## ZrNb14W (Cmmm)
ML-r²SCAN results
spin-orbit-corrected formation energy per atom: 0.02 eV/atom